We used a machine-learned model to estimate what the named method would give for every value below; these are not calculations or measurements. Some random noise has been added.

What does estimated DFT-HSE06 give for the binding energy (positive if they attract) (between neutral defects) of a pair made of fluorine at an interstitial site and hafnium at an interstitial site in zinc blende ZnS (F-43m, cubic)? about 3.7 eV.
In the case of Al on Ga's site next to Be on Ga's site in CuAu-I ordered InGaAs2 (P-4m2, an ordered alloy), the pairing energy for neutral defects (positive = bound) from estimated DFT-HSE06 is 0.4 eV.
Question: For a nearest-neighbor Cl(O)–F(O) pair in bixbyite In₂O₃ (Ia3̄, cubic), what is the E_b for neutral pair from neutral constituents (energy released on pairing) in estimated DFT-HSE06? Answer: 0.0 eV.
The value we adopt for the estimated DFT-HSE06 E_b for neutral defects (> 0 is attractive) of a pair made of a Pt interstitial and vanadium on the La site in rhombohedral lanthanum aluminum oxide is about 4.2 eV.
For Sc on Al's site next to interstitial Li in wurtzite AlN (P63mc), we find the estimated DFT-HSE06 E_b (positive means attraction) for neutral defects to be 0.59 eV.
For an O–Bi defect pair (O_As–Bi_As) in zinc-blende aluminum arsenide (F-43m), estimated DFT-HSE06 gives the pair binding energy (isolated defects minus complex) for neutral pair from neutral constituents as 0.36 eV.
For the pairing energy (neutral pair from neutral constituents, energy cost of separating the pair) of the complex formed by the Nb interstitial and the Li interstitial in hexagonal lanthanum oxide, estimated DFT-HSE06 yields 1.04 eV.
Here the binding energy (neutral defects, energy released on pairing) for C on Te's site next to Sb on Te's site in ZnTe (F-43m) is given by estimated DFT-HSE06 as -0.1 eV.
